Estimated by a model fitted to DFT

{"formula": "2H-AlN", "case": "complex of one C atom in place of a host N atom and a single Mo atom replacing Al at nearest-neighbour separation", "xc": "surrogate HSE06", "complex binding energy, C_N(0) + Mo_Al(+2) → C_N–Mo_Al(+2) [eV]": 2.19}
{"formula": "4H-SiC", "case": "complex of N at a C site and a Sb_Si substitution", "xc": "ML-HSE06", "fixed-charge binding energy (q = 0) [eV]": 1.23}
{"formula": "α-Al2O3", "case": "Ba-on-Al substitution next to Si at a site normally held by Al", "xc": "ML-estimated HSE06", "complex binding energy with E_F at the valence band's top [eV]": -0.14}
{"formula": "wurtzite GaN", "sg": "P63mc", "case": "complex of copper in place of one gallium atom and a sulfur atom occupying a nitrogen site", "xc": "ML-predicted HSE06", "defect-pair binding energy for Cu_Ga(0) + S_N(+1) → Cu_Ga–S_N(+1) [eV]": 0.54}
{"formula": "monoclinic HfO2", "sg": "P21/c", "case": "silicon substituting for hafnium next to an extra, interstitial lithium atom", "xc": "estimated HSE06", "energy lowering upon pairing, Si_Hf(-1) + Li_i(+1) → Si_Hf–Li_i(0) [eV]": 1.08}